Estimates, from a fitted model

Columns: ML-estimated high-frequency dielectric constant; ML-estimated thermal conductivity [W/(m K)]
Ni₃Cs₂S₄ is 5.3 1.7
Sn₀.₅₃Pb₀.₄₇O is 7.1 3.0
Mn₂Cu₄As₆O₁₇ is 3.87 2.3
K2HfBr6 is 3.14 0.67
P2O4.95N0.05 is 2.50 3.5
RbIn(SO4)2 is 2.55 2.3
Bi₀.₂₃Y₀.₇₇PO₄ is 3.24 2.4
LaNa₃As₂ is 8.9 1.8